Estimates, from a fitted model

# ML-estimated thermal conductivity λ [W/mK]; ML-estimated incompressibility [GPa]; ML-estimated Debye θ [K]; ML-estimated volume per atom [Å³]; ML-estimated shear modulus [GPa]
FeNaGeF8 | 2.34, 35.9, 345, 13.4, 21.1
Ba4ErLa3O10 (barium erbium lanthanum oxide) | 1.01, 92, 321, 18.7, 43.8
Sc2EuBr3O3 | 3.49, 39.2, 239, 20, 23.3
NiSbAu2 | 31.8, 123, 172, 16.8, 27.1
Si0.95Co0.05 | 32.4, 100, 580, 17.8, 59
Eu3AlSb3 (europium aluminum antimonide) | 1.23, 40.6, 198, 32, 24.6
BaGeAl2S6 | 1.01, 38.4, 292, 23, 21.5
NiPdSe2 (nickel palladium selenide) | 4.03, 98, 240, 17.1, 28.4
Mn2SnS6 | 3.90, 47.1, 299, 19.9, 29.6
Hf0.81Ti0.19RhSb (hafnium titanium rhodium antimonide) | 5.8, 142, 298, 19.8, 67
CuSe2O7 | 3.22, 22.9, 271, 14.0, 16.8
CaMgGe2O6 | 5.4, 107, 519, 11.7, 62
Sn0.05Ca0.95S (tin calcium sulfide) | 6.7, 63, 423, 23, 41.8
V2As | 10.0, 161, 433, 14.1, 78
BaK2SnSe4 (barium potassium tin selenide) | 0.92, 20.2, 170, 32, 11.7
BaK2Zn2O4 (barium potassium zinc oxide) (P4/nbm) | 1.56, 64, 320, 16.7, 29.4